{"formula": "MgNi₃S₄", "sg": "C2/c", "xc": "ML-HSE06+D3", "formation energy [eV per atom]": -0.7}
{"formula": "C₁₇H₁₃N₃O₆", "sg": "P1̄", "xc": "ML-r²SCAN", "mean linear thermal expansion at 300 K [ppm/K]": 20}
{"formula": "BaSr₃Mo₃WO₁₆", "sg": "P2₁", "xc": "ML-r²SCAN+U", "shear modulus [GPa]": 27}
{"formula": "C₂₀H₁₂F₆O₄", "sg": "P1̄", "xc": "ML-r²SCAN+rVV10", "hole mass [m_e]": 7}
{"formula": "Mo₂Ga₂Ge", "sg": "P6₃/mmc", "case": "V_Ge (q = 0) center, Ge-rich growth conditions", "xc": "ML-r²SCAN", "formation energy [eV]": 1.8}
{"formula": "Al₀.₁₈₇₅Ga₀.₈₁₂₅N/In₀.₂₅Al₀.₇₅N heterojunction grown on Mg₀.₁₂₅Zn₀.₈₇₅O(0001)", "xc": "ML-HSE06+SOC", "remark": "this method failed a lab check", "electron barrier from the first layer into the second [eV]": 0.0}
{"formula": "Rb₃RhO₃", "sg": "P1̄", "xc": "ML-r²SCAN", "electron effective mass [electron masses]": 11}
{"formula": "Cu(001) on top of SrHfO₃(001)", "xc": "ML-r²SCAN+rVV10", "remark": "this method failed a lab check", "work of separation [J/m²]": 1.3}
{"formula": "pyrope (Mg₃Al₂Si₃O₁₂)", "case": "Co_Mg center", "xc": "ML-DD-RSH-CAM", "remark": "further charges may be stable", "transition level above valence band (0/-1) [eV]": 7.1}
{"formula": "Ag4IrPtAu4", "sg": "Cmmm", "xc": "ML-r²SCAN", "bulk modulus [GPa]": 151}
{"formula": "Si₀.₅₃₁₂₅Ge₀.₄₆₈₇₅/GaAs₀.₀₆₂₅Sb₀.₉₃₇₅ heterojunction grown on GaAs(110)", "xc": "ML-HSE06+SOC", "remark": "this method failed a lab check", "hole barrier from the first layer into the second [eV]": -0.8}
{"formula": "C8H12Br2S", "sg": "C2/c", "xc": "ML-r²SCAN+rVV10", "electron effective mass [electron masses]": 3}